Predictions of a model fitted to DFT for real and hypothetical materials (not calculations)

formula  space group  case  theory  remark  result
europium platinum sulfide EuPt6S5  No. 121  -  ML-r2SCAN+rVV10  -  volume-normalized absorption cross section of a small nanosphere in water (400–700 nm) 13.6 μm²/μm³
Ni5Ge2O8(SO4)  Pnma  -  ML-r2SCAN  -  average phonon frequency 424 cm-1
Ba2Si2Sn4F21  P2/m  -  ML-r2SCAN  -  hole density-of-states effective mass 6.7 m_e
Zr2Cu4PdS6  Amm2  -  ML-r2SCAN  -  E(VB) − E(VB−1) in the spin channel of the valence-band maximum 0.037 eV
Pa-Ni compound PaNi3  No. 194  -  ML-r2SCAN  -  unscreened Drude plasma energy 3.10 eV
strontium palladium antimonide Sr2Pd3Sb4  No. 139  -  ML-r2SCAN  -  light transmittance τ_v of a 10 nm layer 49.0 %
iron tin silicide Fe6Sn2Si  No. 195  -  ML-r2SCAN  -  absorptive part of the interband relative permittivity at 2 eV 21.7
indium niobium sulfide In3NbS7  No. 2  -  ML-r2SCAN  -  hole density-of-states effective mass 3.41 m_e
lithium zinc gallium selenide LiZn2GaSe4  No. 8  point defect V_Li  ML-r2SCAN with HSE06 band edges  further charges may be stable  transition level ε(1−/0) measured down from the CBM 1.80 eV
Ir-Cu compound IrCu3  No. 214  -  ML-r2SCAN  -  magnitude of the spin polarisation P at the Fermi energy 3.6 %
Na2CeBiS4  P2/m  -  ML-r2SCAN+rVV10  -  electron density-of-states effective mass 0.64 m_e
V-W-Mn compound V6WMn  No. 65  -  ML-r2SCAN  -  (ρλ)_max (worst transport axis) 10.6 ×10⁻¹⁶ Ω m²
gallium niobium oxide GaNbO4  No. 12  point defect H_i  ML-DD-RSH-CAM  further charges may be stable  transition level ε(0/1+) measured down from the CBM 1.53 eV
Ti-In-Cu compound Ti2InCu  No. 123  -  ML-r2SCAN  -  volume-normalized absorption cross section of a small nanosphere in water (700–1350 nm) 6.03 μm²/μm³
Ni-Cu compound Ni7Cu  No. 225  -  ML-r2SCAN  -  opaque-surface solar absorptance α_sol 26.7 %
beryllium radium tin arsenide BeRaSn2As4  No. 1  point defect Al_Be  ML-HSE06  further charges may be stable  transition level ε(0/1+) measured down from the CBM 0.00 eV
thorium zirconium aluminum carbide Th3Zr3Al4C2  No. 12  -  ML-r2SCAN  -  N(E_F) 0.558 per eV per atom
Zn2IBrF2  No. 99  -  ML-r2SCAN+rVV10  -  in-plane (ab) hole effective mass 0.67 m_e
yttrium titanium germanide YTi2Ge  No. 63  -  ML-r2SCAN  -  net magnetic moment μ 0.001 μB per atom
B22P3S4  No. 166  -  ML-r2SCAN  -  estimated E_g (direct) 2.67 eV
Ag6NiSe3S2  No. 35  -  ML-r2SCAN  -  magnitude of the spin polarisation P at the Fermi energy 0.8 %
Li-Mg-Ni-Pt compound Li8Mg3NiPt4  No. 160  -  ML-r2SCAN  -  absorptive part of the interband relative permittivity at 2 eV 13.6
Tb3NO3  No. 14  -  ML-r2SCAN+rVV10  -  lower limit of lattice thermal conductivity 1.00 W/(m·K)
Pr2Al4SiHgO12  Pm  -  ML-r2SCAN+rVV10 and r2SCAN  -  maximum longitudinal piezoelectric voltage coefficient 46 mV m/N
zinc ytterbium vanadium oxide Zn3YbVO5  No. 8  -  ML-r2SCAN+U  -  Young's modulus (Y) 137 GPa
lutetium zinc antimonide Lu5Zn2Sb  No. 140  -  ML-r2SCAN  -  λ_dip (reflectance) 416 nm
silver aluminum fluoride Ag6AlF12  No. 148  -  ML-r2SCAN  -  specific heat at constant volume at 298 K 0.473 J/g·K
MoIr5Pt2  I-4m2  -  ML-r2SCAN  -  absorptive part of the interband relative permittivity at 5 eV 7.17
Ga3AgAs2Te2  No. 115  -  ML-HSE06  -  bandgap calculated with spin–orbit coupling (SOC) 0.51 eV
Al2KGeAs  No. 156  -  ML-r2SCAN+rVV10  -  estimated derivative of the band gap with respect to ln V 0.03 eV
WSr6O6F6  No. 148  -  ML-r2SCAN+rVV10 and HSE06  -  frequency ω of the strongest infrared-active mode 454 cm-1
potassium zinc chromium sulfide KZnCrS3  No. 63  -  ML-r2SCAN  -  cohesive energy of the solid 3.59 eV per atom